Output of a DFT surrogate (not simulated directly)

1. Ti (P63/mmc), dilute Al solute: ML-r²SCAN heat of solution from its element -1.01 eV
2. AgAuSc2O4 (R-3m), (11-20) surface, from the bulk band edges: ML-r²SCAN ionization energy 4.47 eV